Estimated by a model fitted to DFT

compound  symmetry  case  method  remark  result
β-Ga2O3  C2/m  Mo on Ga's site next to N on O's site  estimated HSE06  shallow levels aren't counted  (2+/+) thermodynamic transition level above the valence band edge 2.23 eV
wurtzite gallium nitride  P6<sub>3</sub>mc  Sn–N defect pair (Sn<sub>Ga</sub>–N<sub>i</sub>)  ML-HSE06  -  binding energy of the complex (positive means attraction) for Fermi energy at the conduction band edge 0.68 eV
molybdenite (molybdenum disulfide)  P6<sub>3</sub>/mmc  Cr–Mo defect pair (Cr<sub>i</sub>–Mo<sub>i</sub>)  ML-estimated HSE06  -  binding energy of the complex (positive means attraction) for neutral defects 1.12 eV
hexagonal boron nitride  P6<sub>3</sub>/mmc  Ru diffusing interstitially, 2+ charge state  estimated r²SCAN  -  migration barrier 0.62 eV
α-quartz silica  -  Sb–Zr defect pair (Sb<sub>Si</sub>–Zr<sub>Si</sub>)  ML-HSE06  shallow levels aren't counted  (+/-) thermodynamic transition level above the valence band edge 4.53 eV
monoclinic hafnium oxide  P2<sub>1</sub>/c  F–Li defect pair (F<sub>i</sub>–Li<sub>i</sub>)  ML-estimated HSE06  shallow levels aren't counted  (+/0) thermodynamic transition level above the valence band edge 1.04 eV
zinc-blende ZnSe  F-43m  B on Zn's site next to Ta on Zn's site  ML-HSE06  -  binding energy of the complex (positive means attraction) for (B<sub>Zn</sub>-Ta<sub>Zn</sub>)<sup>2+</sup> formed from B<sub>Zn</sub><sup>+</sup> + Ta<sub>Zn</sub><sup>+</sup> -0.15 eV
wurtzite aluminum nitride  P6<sub>3</sub>mc  Si–Sn defect pair (Si<sub>Al</sub>–Sn<sub>Al</sub>)  ML-estimated HSE06  shallow levels aren't counted  (0/2-) thermodynamic transition level above the valence band edge 5.42 eV
ZrSiO4  I41/amd  La migration by the interstitial mechanism, zircon-type, charge +3  ML-estimated HSE06  -  migration barrier 0.64 eV
2H-tungsten disulfide  P6<sub>3</sub>/mmc  Ga–Se defect pair (Ga<sub>W</sub>–Se<sub>S</sub>)  surrogate HSE06  shallow levels aren't counted  (2-/3-) thermodynamic transition level above the valence band edge 1.11 eV
β-silicon nitride  -  P–Ti defect pair (P<sub>N</sub>–Ti<sub>Si</sub>)  ML-HSE06  -  binding energy of the complex (positive means attraction) for neutral defects 0.15 eV
monoclinic zirconia  P2<sub>1</sub>/c  diffusion of the Cd<sub>Zr</sub>-V<sub>Zr</sub> complex, 6- charge state  ML-r²SCAN  -  migration barrier 2.3 eV
antiferrodistortive strontium titanate  -  In–Zn defect pair (In<sub>Ti</sub>–Zn<sub>Ti</sub>)  ML-predicted HSE06  -  binding energy of the complex (positive means attraction) for (In<sub>Ti</sub>-Zn<sub>Ti</sub>)<sup>0</sup> formed from In<sub>Ti</sub><sup>-</sup> + Zn<sub>Ti</sub><sup>0</sup> + h⁺ 0.27 eV
4H-silicon carbide  -  Te–Cl defect pair (Te<sub>C</sub>–Cl<sub>i</sub>)  ML-HSE06  -  binding energy of the complex (positive means attraction) for (Te<sub>C</sub>-Cl<sub>i</sub>)<sup>-</sup> formed from Te<sub>C</sub><sup>0</sup> + Cl<sub>i</sub><sup>-</sup> 0.54 eV
zinc-blende gallium phosphide  F-43m  Fe–In defect pair (Fe<sub>Ga</sub>–In<sub>Ga</sub>)  surrogate HSE06  shallow levels aren't counted  (0/-) thermodynamic transition level above the valence band edge 0.87 eV
diamond cubic Si  Fd-3m  Au on Si's site next to interstitial Co  ML-HSE06  -  binding energy of the complex (positive means attraction) for Fermi energy at the conduction band edge 1.36 eV